These calculated values have been blurred a little, so none is exact

crystal, system, method, remark, result
3C-SiC, 0 state of S in interstitial configuration, approximate HSE06, "r2SCAN's barrier changed by +0.32 eV from the smaller supercell to the larger, so it may not be converged in the cell's size", activation energy for migration (in all three dimensions) 1.05 eV
ZrO2, "Ge_Zr with a neighbouring V_Zr [-4], monoclinic", approximate r2SCAN, -, migration barrier (along [0 0 1]) 2.74 eV